ML-r2SCAN gives the Tb-Co-Al compound Tb3CoAl5 [P-62m, hexagonal] an E_f of -0.53 eV per atom.
ML-r²SCAN+rVV10 predicts that the Tl(0001)/Zr-terminated orthorhombic perovskite-type SrZrO3(101) interface (remark: this method failed a lab check) has an ideal work of separation (W_sep) of 0.62 J/m2.
ML-r2SCAN predicts that a La2 Sb1 Se2(110) slab [Ibam, orthorhombic] has a surface energy γ of 0.51 J/m2.
an ML model of a dielectric-dependent hybrid with spin–orbit coupling gives the CaTi0.25Zr0.75O3/LaIn0.25Al0.75O3 heterojunction, pseudomorphic on NaTa0.25Nb0.75O3(001) (remark: this method failed a lab check) a valence band discontinuity ΔE_v (positive if higher in the first layer) of -0.15 eV.
ML-r²SCAN and r²SCAN+rVV10 predicts that Nb2O5 [Pmmn] has a total (electronic + ionic) dielectric constant of 26.2.
ML-r2SCAN gives a largely disordered Sr3Al electrode on amorphous Al2O3, interfacial oxygen 7 nm⁻² (remark: a learned potential made the glass; this method failed a lab check) an EWF of 3.12 eV.
ML-r²SCAN+rVV10 predicts that amorphous As14Te47S39 (remark: a learned potential made the glass) has a ΔE_form of 0.08 eV per atom.
ML-r2SCAN predicts that Bi3 S4 Sb1 Se4 [Cm, monoclinic] (temperature: 300 K) has a κ_L (isotopically pure) of 1.28 W/m-K.
ML-r2SCAN predicts that the scandium chromium gallium arsenide Sc2Cr6GaAs2 [C2/m, monoclinic] (remark: without LO-TO splitting) has a highest optical phonon frequency at Γ of 304 1/cm.
ML-r²SCAN+rVV10 with HSE06 band edges predicts that a Ga atom occupying a Cd lattice site in Cd2 Hg1 S1 Se2 [Cmc21, orthorhombic] (remark: further charges may be stable) has a (0/+) defect level above the top of the valence band of 1.20 eV.
ML-r²SCAN+U and HSE06 gives BaSr4ZnNi3F18 [P-31c] an electronic contribution to the dielectric constant of 2.24.
ML-r2SCAN gives the potassium osmium oxide K2OsO3 [P63/mcm, hexagonal] a hole effective mass of 16.7 m0.